Estimated by a model fitted to DFT

YOF in R-3m, P migration by the interstitial mechanism, rhombohedral, charge +1 by ML-estimated r2SCAN => migration barrier 1.24 eV
zinc-blende CdTe, interstitially diffusing Hf, q = +3 by estimated r2SCAN => migration barrier 1.27 eV
3C-carborundum in No. 216, migration of the vanadium interstitial, q = +2 by ML-estimated DFT-r2SCAN => migration barrier 2.71 eV
SrTiO3 in I4/mcm, diffusing Ni interstitials in charge state +2, tetragonal by surrogate r2SCAN => migration barrier 1.93 eV
GaP in F-43m, Hf migration by the interstitial mechanism, zinc-blende, charge 0 by ML-predicted HSE06 => diffusion barrier 1.65 eV
rutile SnO2, substitutional Ge on the Sn sublattice diffusing with a Sn vacancy [-4] by ML-predicted r2SCAN => migration energy 2.27 eV
rhombohedral LiTaO3, Sb(i) in the -1 charge state by ML-r2SCAN => energy barrier for diffusion (excluding formation) 0.74 eV
ZnTe in F-43m, fluorine hopping via vacancies, zinc-blende, on Te's site, paired with a vacancy of Te, charge -1 by ML-predicted r2SCAN => kinetic barrier to long-range diffusion 2.07 eV
wurtzite AlN, diffusing C interstitials carrying total charge 0 by ML-predicted HSE06 => migration barrier 1.72 eV
fluorite CaF2, Si substituting Ca and migrating via a Ca vacancy in the 0 charge state by surrogate r2SCAN => hopping barrier for long-range diffusion 2 eV
Sc2O3, As interstitial, q = +3, bixbyite by ML-estimated HSE06 => energy barrier for diffusion (excluding formation) 1.9 eV
Si3N4 in P63/m, Fe interstitial in the +2 charge state, β-phase by estimated r2SCAN => long-range migration barrier 0.34 eV
CoSi2, He atom at an interstitial site, fluorite-type by ML-r2SCAN => migration barrier 0.34 eV
ZrN, Mn_N + V_N complex, rock-salt by surrogate r2SCAN => migration barrier 3.68 eV
SiO2 in P3221, vanadium migration by the interstitial mechanism, α-quartz, charge 0 by ML-r2SCAN => migration barrier 0.69 eV
InGaAs2 in P-4m2, Li interstitial in charge state +1, ordered zinc-blende by ML-r2SCAN => long-range migration barrier 0.44 eV
rutile GeO2, Ga_int carrying total charge +3 by ML-estimated r2SCAN => migration barrier 0.22 eV
HfO2, interstitial Fe atoms with charge 0, polar orthorhombic by ML-r2SCAN => long-range migration barrier 1.58 eV
WS2 in P63/mmc, interstitially diffusing Te [+2], bulk 2H by ML-predicted r2SCAN => energy barrier for diffusion (excluding formation) 1.29 eV
zinc-blende AlAs, Si_i carrying total charge 0 by ML-r2SCAN => diffusion barrier 0.97 eV
zinc-blende BAs, Ti_B–V_B pair with charge 0 by estimated r2SCAN => diffusion barrier 4.03 eV
Cu2O in Pn-3m, Ar in interstitial configuration [0], cuprite by estimated HSE06 => migration barrier 0.31 eV
tetragonal ZrO2, Zr-site Ca with an adjacent Zr vacancy [-6] by ML-r2SCAN => migration barrier 2.89 eV
Ga2O3 in C2/m, interstitial H atom in charge state -1, β-phase by surrogate r2SCAN => migration barrier 1.04 eV